These calculated values have been blurred a little, so none is exact.

Modelling the β-Al$_{1.5}$In$_{0.25}$Ga$_{0.25}$O$_{3}$/β-Ga$_{0.75}$Al$_{1.25}$O$_{3}$ interface grown on β-Al$_{1.25}$Ga$_{0.75}$O$_{3}$(010) (remark: this method failed a lab check: barrier for holes) with approximate dielectric-dependent hybrid+SOC, one finds that the hole barrier from the first layer into the second is -0.19 eV.
The approximate HSE06+SOC value of the hole barrier from the first layer into the second for the Zn$_{0.875}$Cd$_{0.125}$Se$_{0.6875}$Te$_{0.3125}$/Hg$_{0.6875}$Zn$_{0.3125}$S$_{0.875}$Te$_{0.125}$ interface grown on InP(110) is 0.0 eV.
This section concerns GaSb/In0.9375Ga0.0625As0.6875Sb0.3125 on GaSb(001) (remark: a layer has next to no gap), whose hole barrier from the first layer into the second in approximate HSE06+SOC is about 0.3 eV.
Approximate dielectric-dependent hybrid+SOC predicts the hole barrier from the first layer into the second for the β-Ga$_{1.5}$Al$_{0.5}$O$_{3}$/β-In$_{0.25}$Al$_{0.75}$GaO$_{3}$ interface grown on β-Al$_{0.5}$Ga$_{1.5}$O$_{3}$(−201) (remark: this method failed a lab check: barrier for holes) to be -0.17 eV.
Q: What is the approximate dielectric-dependent hybrid+SOC hole barrier from the first layer into the second for the PbHf$_{0.75}$Zr$_{0.25}$O$_{3}$/PbSn$_{0.25}$Hf$_{0.75}$O$_{3}$ interface grown on BiScO$_{3}$(001)? A: about 0.33 eV.
In this work, the hole barrier from the first layer into the second for the In$_{0.8125}$Al$_{0.1875}$As$_{0.625}$P$_{0.375}$/InAs interface grown on AlAs$_{0.1875}$Sb$_{0.8125}$(001) at the approximate HSE06+SOC level is -0.27 eV.
